Compound; Space group; Theory; Electron effective mass [m_e]
SnAl4Sb2Te; I-42m; ML-r2SCAN+rVV10; 0.34
Sr2CdUO6; P21/c; ML-r²SCAN; 35
C15H14Nb2O2S; P-1; ML-r2SCAN+rVV10; 9.6
C7H3NO4Zn; P21/c; ML-HSE06 with spin-orbit coupling where it matters, over all directions; 7.3
NaNbSe3; P21/m; ML-r²SCAN; 0.76
TaRhCd2O6; I4/m; ML-r²SCAN; 0.45
SbAuO2F2; Pbca; ML-r2SCAN+rVV10; 0.75
Sr2Ca3Si2N6; C2/c; ML-r²SCAN; 0.50
V2ZnO4; P1; ML-r²SCAN; 11.9
YHAt2; P63/mmc; ML-r2SCAN+rVV10; 0.82
Ga3PtSi2Se2; R-3m; ML-HSE06 with spin-orbit coupling where it matters, over all directions; 0.32
FeMn5NiO12; P1; ML-r2SCAN+U+rVV10; 2.14